1. amorphous Fe55B23Co12Zr10: ML-DFT (r2SCAN) (remark: a learned potential made the glass; the modulus is about 15% above a fully relaxed glass's) Young's modulus 166 GPa
2. non-crystalline titanium-indium (90 at.% Ti and 10 at.% In): ML-r2SCAN+rVV10 (remark: a learned potential made the glass) Young's modulus 89 GPa
3. amorphous Fe67Nb18B15: ML-DFT (r2SCAN) (remark: a learned potential made the glass; the modulus is about 15% above a fully relaxed glass's) Young's modulus 156 GPa
4. non-crystalline Ca–Fe–Cu (57 at.% Ca, 29 at.% Fe and 14 at.% Cu): ML-DFT (r2SCAN) (remark: a learned potential made the glass; the modulus is about 15% above a fully relaxed glass's) Young's modulus 27.0 GPa
5. amorphous Fe71Zr21P8: ML-DFT (r2SCAN) (remark: a learned potential made the glass; the modulus is about 15% above a fully relaxed glass's) Young's modulus 123 GPa
6. amorphous Co66Ni19W15: ML-DFT (r2SCAN) (remark: a learned potential made the glass; the modulus is about 15% above a fully relaxed glass's) Young's modulus 171 GPa
7. Mg0.66Sn0.17Zn0.17Ox glass: ML-r2SCAN+rVV10 (remark: a learned potential made the glass) Young's modulus 125 GPa
8. W-Ga-O-N glass (cation ratio W:Ga = 69:31, N/(N+O) = 0.43): ML-r2SCAN+rVV10 (remark: a learned potential made the glass) Young's modulus 90 GPa